Surrogate-model predictions

cubic NbN(100) on top of trigonal PtSe2(0001) | estimated r2SCAN+rVV10 | work of separation: 1.27 J/m²
tetragonal CdSnP2(101) on top of cubic GaSb(110) | estimated r2SCAN+rVV10 | work of separation: 0.92 J/m²
hexagonal Pd2Si(11-21) on top of tetragonal TiAl(101) | estimated r2SCAN+rVV10 | work of separation: 3.56 J/m²
Fddd TiSi2(001) on P6/mmm YCo5(11-21) | estimated r2SCAN+rVV10 | work of separation: 4.03 J/m²
cubic ScS(100) on top of cubic NaBr(100) | estimated r2SCAN+rVV10 (remark: this method failed a lab check: work of separation) | work of separation: 0.25 J/m²
Fm-3m Rh(100) on Cmcm CrB(111) | estimated r2SCAN+rVV10 | work of separation: 5.12 J/m²
cubic ScPt(111) on top of rhombohedral Y2C(0001) | estimated r2SCAN+rVV10 | work of separation: 2.67 J/m²
orthorhombic Nb2B3(010) on top of orthorhombic SrGd2O4(100) | estimated r2SCAN+rVV10 (remark: this method failed a lab check: work of separation) | work of separation: 1.48 J/m²
P63/mmc Nb2GaC(0001) on F-43m InAs(111)A | estimated r2SCAN+rVV10 (remark: this method failed a lab check: work of separation) | work of separation: 3.17 J/m²
cubic Ir(111) on top of monoclinic CuNbO3(021) | estimated r2SCAN+rVV10 (remark: this method failed a lab check: work of separation) | work of separation: 1.51 J/m²
orthorhombic Zr2Se(010) on top of cubic AcH2(111) | estimated r2SCAN+rVV10 | work of separation: 1.65 J/m²
cubic PrMg(100) on top of orthorhombic BaI2(100) | estimated r2SCAN+rVV10 (remark: this method failed a lab check: work of separation) | work of separation: 0.74 J/m²
R-3m MoB2(10-11) on I4/mmm WSi2(001) | estimated r2SCAN+rVV10 | work of separation: 3.89 J/m²
cubic Ta(111) on top of tetragonal Ir3Si(101) | estimated r2SCAN+rVV10 | work of separation: 5.53 J/m²
cubic VTc(111) on top of hexagonal Ru7B3(0001) | estimated r2SCAN+rVV10 | work of separation: 5.54 J/m²
cubic ScPt(110) on top of orthorhombic RuB2(110) | estimated r2SCAN+rVV10 | work of separation: 3.8 J/m²
Pm-3m MgPd(110) on Pnma YF3(010) | estimated r2SCAN+rVV10 (remark: this method failed a lab check: work of separation) | work of separation: 0.73 J/m²
cubic Ag3PO4(100) on top of tetragonal Pb2ZrTiO6(110) [perovskite (100)] | estimated r2SCAN+rVV10 | work of separation: 1.47 J/m²
rhombohedral NiCl2(0001) on top of hexagonal PbI2(0001) [4H polytype] | estimated r2SCAN+rVV10 | work of separation: 0.18 J/m²
Fm-3m LaH2(111) on P63mc CdS(10-10) | estimated r2SCAN+rVV10 (remark: this method failed a lab check: work of separation) | work of separation: 1.29 J/m²
cubic VIr3(111) on top of tetragonal BaTe3(100) | estimated r2SCAN+rVV10 (remark: this method failed a lab check: work of separation) | work of separation: 2.05 J/m²
tetragonal W2B(101) on top of hexagonal MgTe(10-10) | estimated r2SCAN+rVV10 (remark: this method failed a lab check: work of separation) | work of separation: 1.51 J/m²
cubic TiRu(110) on top of cubic MgPd(111) | estimated r2SCAN+rVV10 | work of separation: 3.38 J/m²
hexagonal ZrNi3(0001) on top of rhombohedral Te4O9(0001) | estimated r2SCAN+rVV10 (remark: this method failed a lab check: work of separation) | work of separation: 2.42 J/m²
tetragonal CuAlS2(101) on top of orthorhombic ZrO2(210) | estimated r2SCAN+rVV10 | work of separation: 1.27 J/m²
cubic HoRh(100) on top of cubic ScN(100) | estimated r2SCAN+rVV10 (remark: this method failed a lab check: work of separation) | work of separation: 2.24 J/m²
AgMg(110)/Sn-terminated SrSnO3(010) interface | estimated r2SCAN+rVV10 (remark: this method failed a lab check: a work of adhesion's change between two substrates) | work of separation: 2.11 J/m²
Im-3m Li(110) on I4/mcm W2B(211) | estimated r2SCAN+rVV10 | work of separation: 2.52 J/m²
Al(001)/MoB(112) interface | estimated r2SCAN+rVV10 (remark: this method has passed no lab check, and failed one on pairs that react) | work of separation: 3.15 J/m²
hexagonal TaSi2(0001) on top of cubic RuAl(111) | estimated r2SCAN+rVV10 | work of separation: 5.26 J/m²
hexagonal TiSe(10-10) on top of tetragonal CuBS2(110) | estimated r2SCAN+rVV10 (remark: this method failed a lab check: work of separation) | work of separation: 0.62 J/m²
orthorhombic Co2Si(001) on top of rhombohedral Ge4As2Te7(0001) | estimated r2SCAN+rVV10 (remark: this method failed a lab check: work of separation) | work of separation: 1.6 J/m²